Surrogate-model predictions:

Calculations on Co₉CrMg₃F₂₆ (I-42m, No. 121) with ML-r2SCAN+U yield a highest zone-centre LO frequency of 556 cm⁻¹.
With ML-r2SCAN meta-GGA, we obtain for Sr6AlIn4P9 (P-1) a highest zone-centre LO frequency of 395 cm⁻¹.
Calculations on CsSiSeS₂ (Immm, No. 71) with ML-r2SCAN+rVV10 yield a highest zone-centre LO frequency of 589 cm⁻¹.
With ML-r2SCAN+U, we obtain for ScP2O5 (Cc) a highest zone-centre LO frequency of 1187 cm⁻¹.
Calculations on TaGa₂H₁₂C₂NO₁₀ (P2₁/m, No. 11) with ML-r2SCAN+rVV10 yield a highest zone-centre LO frequency of 3722 cm⁻¹.
Calculations on Ba3BiSbO7 (I4mm) with ML-r2SCAN+U yield a highest zone-centre LO frequency of 698 cm⁻¹.
With ML-r2SCAN meta-GGA, we obtain for BaSbO₂I (Cmcm, No. 63) a highest zone-centre LO frequency of 592 cm⁻¹.
With ML-r2SCAN meta-GGA, we obtain for AlTa₃Nb₆O₂₄ (R3, No. 146) a highest zone-centre LO frequency of 991 cm⁻¹.
With ML-r2SCAN+rVV10, we obtain for RhEr₂K₃S₆ (C2/m, No. 12) a highest zone-centre LO frequency of 321 cm⁻¹.
Calculations on BiMnO2F (P4mm) with ML-r2SCAN+rVV10 yield a highest zone-centre LO frequency of 590 cm⁻¹.
Calculations on dysprosium vanadate (Cmcm, No. 63) with ML-r2SCAN+U yield a highest zone-centre LO frequency of 993 cm⁻¹.
Calculations on Po₂O₃F₂ (P-1, No. 2) with ML-r2SCAN+rVV10 yield a highest zone-centre LO frequency of 714 cm⁻¹.
With ML-r2SCAN+U, we obtain for AlFeAc₂O₆ (R-3, No. 148) a highest zone-centre LO frequency of 705 cm⁻¹.
Calculations on Na2ZnBr4 (Pnma) with ML-r2SCAN+rVV10 yield a highest zone-centre LO frequency of 249 cm⁻¹.
Calculations on PdZrTeO6 (P212121) with ML-r2SCAN meta-GGA yield a highest zone-centre LO frequency of 775 cm⁻¹.
Calculations on VNiO₂ (Fd-3m, No. 227) with ML-r2SCAN+U yield a highest zone-centre LO frequency of 596 cm⁻¹.
Calculations on BeMgS₂ (Pmc2₁, No. 26) with ML-r2SCAN meta-GGA yield a highest zone-centre LO frequency of 606 cm⁻¹.
Calculations on NbOCl3 (Aem2) with ML-r2SCAN+rVV10 yield a highest zone-centre LO frequency of 882 cm⁻¹.
With ML-r2SCAN meta-GGA, we obtain for Na₂H₂P₂O₇ (C2/c, No. 15) a highest zone-centre LO frequency of 2941 cm⁻¹.
With ML-r2SCAN+rVV10, we obtain for MgCu₂SiTe₄ (I-42m, No. 121) a highest zone-centre LO frequency of 355 cm⁻¹.
With ML-r2SCAN meta-GGA, we obtain for Ta5Cu5Cl2O15F3 (P-1) a highest zone-centre LO frequency of 937 cm⁻¹.
With ML-r2SCAN+rVV10, we obtain for SrZnS2 (R-3m) a highest zone-centre LO frequency of 396 cm⁻¹.
Calculations on MnMg₇O₈ (Fm-3m, No. 225) with ML-r2SCAN+U yield a highest zone-centre LO frequency of 677 cm⁻¹.
With ML-r2SCAN+rVV10, we obtain for ilmenite potassium metaantimonate a highest zone-centre LO frequency of 688 cm⁻¹.
Calculations on TiOF2 (C2221) with ML-r2SCAN+rVV10 yield a highest zone-centre LO frequency of 962 cm⁻¹.
Calculations on Cd3ZnSe4 (P-43m) with ML-r2SCAN+rVV10 yield a highest zone-centre LO frequency of 220 cm⁻¹.
Calculations on CrLi₂KO₃ (Pnma, No. 62) with ML-r2SCAN meta-GGA yield a highest zone-centre LO frequency of 777 cm⁻¹.
Calculations on MnLa₂BaO₅ (F222, No. 22) with ML-r2SCAN meta-GGA yield a highest zone-centre LO frequency of 619 cm⁻¹.
Calculations on In₂CdSiAs₄ (I-42m, No. 121) with ML-r2SCAN+rVV10 yield a highest zone-centre LO frequency of 395 cm⁻¹.
With ML-r2SCAN+U, we obtain for ZrNi₂O₄ (P222₁, No. 17) a highest zone-centre LO frequency of 681 cm⁻¹.
Calculations on B10H16Se4S2 (P-1) with ML-r2SCAN+rVV10 yield a highest zone-centre LO frequency of 2688 cm⁻¹.
With ML-r2SCAN meta-GGA, we obtain for SrGe4(AsO4)6 (R-3) a highest zone-centre LO frequency of 1007 cm⁻¹.